Sn(100) on a LiTaO3(11−20) (lithium niobate type) substrate | ML-r2SCAN+rVV10 with HSE06 band edges | Schottky barrier height for electrons 0.99 eV
ε-GaSe, substitutional F impurity at the Se site (FSe) | ML-DD-RSH-CAM (remark: further charges may be stable) | (+/0) charge transition level above the VBM 1.02 eV